Neural-network predictions for known or invented materials (not first-principles results).

We ran ML-DFT (r2SCAN) on As2C3NZr8 (I4_1/amd, No. 141) and found that its energy of formation is -1.14 eV/atom.

We ran ML-DFT (r2SCAN) on CuLiRuSc (P-3m1, No. 164) and found that its energy of formation is -0.16 eV/atom.

When Al2As4KSe10Tl (P1, No. 1) is calculated with ML-DFT (r2SCAN), the energy of formation is -0.54 eV/atom.

When Ga3GeIn3 (R-3, No. 148) is calculated with ML-DFT (r2SCAN), the energy of formation is 0.12 eV/atom.